A fitted model's guesses for real and hypothetical materials (not first-principles results):

Calculations on a Ta2AlC/CdTe(001) Schottky junction with ML-r²SCAN yield an energy per unit interface area of 0.71 J m-2.

With ML-r²SCAN, we obtain for the (021) surface of NaAl8SbP14 (space group P-1) a specific surface energy of 0.73 J m-2.